| compound | symmetry | case | method | result |
|---|---|---|---|---|
| GeNV | I4/mmm, No. 139 | paired V-on-N and N-on-V antisites, charge: 0 | ML-DFT (r2SCAN) | swap energy ΔE$_{swap}$ for two nearby atoms 6.17 eV |
| Ca$_{3}$O$_{20}$Sr$_{2}$Zn$_{15}$ | Pbcn, No. 60 | - | ML-r2SCAN, averaged at 300 K, over all directions | avg. m$_{h}$* 2.39 m_0 |
| Al$_{2}$SeSi | I$\bar{4}$2d, No. 122 | (101) facet, from the bulk band edges | ML-hybrid DFT (HSE06) | ionization energy 5.33 eV |
| B$_{2}$Mo$_{2}$Ni | Cmmm, No. 65 | (130) facet | ML-DFT (r2SCAN) | specific surface energy 2.90 J/m^2 |